Crystal	Symmetry	System	Functional	Remark	Result
fcc Au	-	dilute Ru dopant	ML-r²SCAN	-	E_sol relative to the pure solute element 1.4 eV
GaSb(100) covered by Ta2Si	-	-	ML-r2SCAN with HSE06 band edges	this method failed a lab check	electron injection barrier 0.4 eV
Sr-Cu-Pb compound SrCu4Pb5	Cmmm, #65	(010) surface plane	ML-r²SCAN	-	WF 3.6 eV
K3Al2As3	P21/m	Si on Al's site	ML-r2SCAN+rVV10 with HSE06 band edges	further charges may be stable	(+/0) CTL above the VBM 1.6 eV